{"formula": "CaThP2", "sg": "R-3m", "case": "(10-14) surface, from the bulk band edges", "xc": "ML-r2SCAN meta-GGA", "ionization energy [eV]": 4.4}
{"formula": "(001)-oriented (H3O)Cl·H2O surface", "sg": "P21/c, #14", "case": "from the bulk band edges", "xc": "ML-HSE06 hybrid DFT", "ionization energy [eV]": 8.2}
{"formula": "LuPO4", "sg": "I41/amd", "case": "(110) surface, from the bulk band edges", "xc": "ML-HSE06 hybrid DFT", "ionization energy [eV]": 9.2}
{"formula": "(110)-oriented Ag2ZnGeS4 surface", "sg": "P4/ncc, #130", "case": "from the bulk band edges", "xc": "ML-HSE06 hybrid DFT", "ionization energy [eV]": 6.4}
{"formula": "(01-11)-oriented silver bismuth disulfide surface", "sg": "P3m1, #156", "case": "from the bulk band edges", "xc": "ML-r2SCAN+rVV10", "ionization energy [eV]": 5.2}
{"formula": "(010)-oriented vanadium(IV) fluoride surface", "sg": "Pbam, #55", "case": "from the bulk band edges", "xc": "ML-HSE06 hybrid DFT", "ionization energy [eV]": 10.1}
{"formula": "(010)-oriented manganese(II) orthophosphate surface", "sg": "P-1, #2", "case": "from the bulk band edges", "xc": "ML-r2SCAN+U", "ionization energy [eV]": 6.3}
{"formula": "(001)-oriented barium metavanadate surface", "sg": "Pnma, #62", "case": "from the bulk band edges", "xc": "ML-HSE06 hybrid DFT", "ionization energy [eV]": 8.0}
{"formula": "(001)-oriented MgHg3As4S12 surface", "sg": "P21, #4", "case": "from the bulk band edges", "xc": "ML-HSE06 hybrid DFT", "ionization energy [eV]": 6.5}
{"formula": "(120)-oriented MgSnP2 surface", "sg": "Pna21, #33", "case": "from the bulk band edges", "xc": "ML-r2SCAN meta-GGA", "ionization energy [eV]": 5.5}
{"formula": "(201)-oriented NaBaAgSiO4 surface", "sg": "P213, #198", "case": "from the bulk band edges", "xc": "ML-HSE06 hybrid DFT", "ionization energy [eV]": 5.4}
{"formula": "caesium hexafluoromanganate(IV)", "sg": "P63mc, #186", "case": "(0001) surface, from the bulk band edges", "xc": "ML-HSE06 hybrid DFT", "ionization energy [eV]": 8.6}
{"formula": "C7HClKNO4", "sg": "P21/c", "case": "(001) surface, from the bulk band edges", "xc": "ML-HSE06 hybrid DFT", "ionization energy [eV]": 6.6}
{"formula": "(10-3)-oriented BiPaSe4 surface", "sg": "P2/m, #10", "case": "from the bulk band edges", "xc": "ML-r2SCAN+rVV10", "ionization energy [eV]": 5.8}
{"formula": "(001)-oriented BaBSe3 surface", "sg": "P21/c, #14", "case": "from the bulk band edges", "xc": "ML-r2SCAN meta-GGA", "ionization energy [eV]": 4.9}
{"formula": "(10-1)-oriented C15H16INO3 surface", "sg": "P21, #4", "case": "from the bulk band edges", "xc": "ML-r2SCAN+rVV10", "ionization energy [eV]": 5.6}